TeO3 in R-3c, interstitial H | ML-r2SCAN with HSE06 band edges (remark: further charges may be stable) | donor level (+/0) above Ev: 2.91 eV
AuSn in contact with InGaP2(001) | ML-r2SCAN with HSE06 band edges (remark: this method failed a lab check) | ΦBn: 0.95 eV
triclinic SnBSe3(10-1) in #1 | ML-r2SCAN+rVV10 | IP: 5.31 eV
tetragonal Ba3Y2S6 in #139 | an ML model of a calculation of effective masses (r2SCAN on HSE06's structure, without spin-orbit coupling) | ⟨mh*⟩: 0.96 m₀
Tl2Ti2O7 in Pnma, O migration by the vacancy mechanism, charge: 2, path: the easiest | ML-r2SCAN on a learned potential's paths | barrier height for migration: 0.58 eV
tetragonal Sc3TiO2N2 in #123 | ML-r2SCAN meta-GGA | bulk modulus B0: 217 GPa
MgCdSiSe4 in I-4 | ML-HSE06 hybrid DFT | ion-clamped dielectric constant: 5.32
monolayer MoSSe (Se side down) on Ga(010) | ML-r2SCAN+rVV10 with HSE06 band edges (remark: this method failed a lab check) | ΦBn: 0.92 eV